Machine-learning estimates for known or invented materials (not simulated directly)

Calculations on Ba$_2$AgZn$_{16}$ in No. 160 with ML-r2SCAN yield a dip position in the reflection spectrum of 687 nm. With ML-r2SCAN shifted to the HSE06 gap with spin–orbit coupling, we obtain for Hf$_2$Pt$_2$GaSb in No. 122 an ordinary refractive index at 589 nm of 4.94. Calculations on interstitial Pt in Na2S in Fm-3m (in the growth that favours it most) with ML-r2SCAN with HSE06 band edges (remark: further charges may be stable) yield a defect formation energy at the valence band maximum (q = 0) of 2.50 eV. With ML-r2SCAN+rVV10, we obtain for SrNb4Sb12 in Im-3 a Young's modulus of 119 GPa. Calculations on AcPdTl in No. 189 with ML-r2SCAN yield a heat of formation with spin-orbit effects included of -0.75 eV atom⁻¹. Calculations on ordered Sr$_{4.5}$Ca$_{0.5}$Si$_3$ in No. 87 with ML-r2SCAN yield a real permittivity ε′ at 633 nm of 12.4. Calculations on C11H8Se4 in I4/mcm with ML-r2SCAN+rVV10 yield a universal elastic anisotropy index of 3.3. Calculations on N$_{10}$H$_{12}$CdO$_8$ in No. 15 with ML-r2SCAN+rVV10 shifted to the HSE06 gap yield an ideal solar cell efficiency η (thickness L = 0.5 μm, direct absorption) of 0.0 %. Calculations on monoclinic BiNdI6 in C2 with ML-HSE06 (remark: 4f levels left out) yield an estimated E$_g$^SOC of 2.44 eV. Calculations on Rb$_8$Hf$_2$ZnMo$_6$O$_{27}$ in No. 2 with ML-r2SCAN yield a transverse sound velocity of 1.91 km/s. Calculations on Mo on Sn's site in HfNiSn in F-43m with ML-r2SCAN with HSE06 band edges (remark: further charges may be stable) yield a (0/−) defect level below the bottom of the conduction band of 0.05 eV. Calculations on BaRh$_2$O$_4$ in No. 123 with ML-r2SCAN yield an electron effective mass along c of 2.71 m0. Calculations on LaAsSe$_3$ in No. 62 with ML-r2SCAN+rVV10 yield an average volume per atom of 25.1 Å3/atom. With ML-r2SCAN+rVV10, we obtain for Sr$_2$SbBi$_2$ in No. 36 a solar absorptivity of the opaque material of 52.6 %. With ML-r2SCAN with HSE06 band edges, we obtain for S on the N site (S$_\text{N}$) in Ca$_3$AlN$_3$ in No. 14 (remark: further charges may be stable) a (+/0) defect level below the bottom of the conduction band of 0.19 eV. With ML-r2SCAN, we obtain for wurtzite-derived Zn$_3$WN$_4$ a birefringence of 0.082.